These calculated values have been blurred a little, so none is exact.

The binding energy of the complex ((C_O-Si_Hf)^+2 formed from C_O^+2 + Si_Hf^0, positive = bound) obtained with approximate PBE0 for the carbon-silicon pair (CO–SiHf) in polar orthorhombic HfO2 (Pca21, #29) is 3.10 eV.
The short answer is that the approximate r²SCAN migration energy barrier Em parallel to the (0 0 1) plane for hafnium hopping between interstitial positions in wurtzite BeO (+4 charge state) is about 1.77 eV.
For migration of the Ta_Al–V_Al pair in fcc Al, approximate r²SCAN gives the solute-vacancy binding energy (positive = attractive) as 0.18 eV.
This section concerns Sc_Ga or Sc_In at the In0.25Ga0.75N/GaN(0001) interface (2.85×10¹⁴/cm²) (remark: a nearly equal site gives another shift), whose bulk-to-interface segregation energy ΔE_seg (GaN bulk reference) in approximate HSE is about -0.13 eV.
Based on approximate HSE, the metastable (+2/+1) defect level below the bottom of the conduction band for the carbon-sulfur pair (CO–SO) in β-Ga2O3 is estimated at about 2.15 eV.
Here the binding energy of the complex (Fermi level at the host's own trapped hole's level, positive = bound) for the yttrium-oxygen pair (Y_La–O_i) in hexagonal La2O3 (remark: the host may rearrange around O_i(+2)) is given by approximate HSE as 0.84 eV.
This section concerns C on O's site next to F on O's site in bixbyite In2O3 (Ia-3), whose metastable acceptor ionization energy (0/-1) in approximate PBE0 is about 2.71 eV.
Approximate HSE puts the barrier to long-range migration in three dimensions for bromine hopping between interstitial positions in zinc-blende GaSb (-1 charge state) (remark: In r2SCAN, at the highest saddle, a mostly filled level lies 0.26 eV above the host's conduction edge, so with that method's gap the defect may not hold this charge there) at 0.4 eV.
Checked the approximate r²SCAN unrelaxed W_sep for a Ni3Sc gate electrode on amorphous Al2O3 (remark: a learned potential made the glass) and got 2.37 J m-2.
Note that the approximate HSE binding energy of the complex ((Hf_Zr-Ti_Zr)^0 formed from Hf_Zr^0 + Ti_Zr^0, positive = bound) for Hf on Zr's site next to Ti on Zr's site in monoclinic ZrO2 (P21/c) is -0.41 eV.
Estimated segregation energy normalised per defect for a Σ11(113) copper grain boundary containing interstitial oxygen at position 1 in a 2-fold supercell (approximate r²SCAN (Ansatz, on a learned potential's structure, mesh ang: 32)): -0.6 eV.
